Rough figures, taken from calculations and perturbed at random.

We report the approximate DFT-HSE06 energy with respect to the main interfacial site when replacing Ge in the germanium interior for substitutional S on Ge or Si sites at the Ge/Si(001) interface (1.69×10¹⁴ cm⁻²) as 0.0 eV.
If approximate DFT-r2SCAN is used for a Zn_Ga-C_N pair in GaN, the resulting (-2/-1) thermodynamic transition level above the valence band edge is about 1.91 eV.
Applied to Al on Si's site next to Hf on Si's site in alpha-quartz SiO2 (P3221), approximate DFT-HSE06 gives the (-1/0) thermodynamic transition level above the valence band edge as 1.8 eV.
We report the approximate r2SCAN+rVV10 with HSE06 band edges CBM of the top layer relative to the bottom layer for a MgCl2/SnSe2 van der Waals heterostructure as 2.9 eV.
Our approximate DFT-r2SCAN estimate of the energy difference ΔE (Ge site in the bulk-like region of Si0.75Ge0.25 minus main interfacial site) for Bi in place of Ge or Si at the interface of Si on Si0.75Ge0.25(001) (1.66×10¹⁴ per cm²) (remark: the alloy is an ordered stand-in) is 0.0 eV.
For Al for Si in plane 3 (site 1, with 4 Si as neighbours) at a contact of amorphous Ti0.33Si0.67 on Si, sample 2, we find the approximate r2SCAN (VASP, relaxed) electron SBH shift to be 0.36 eV.
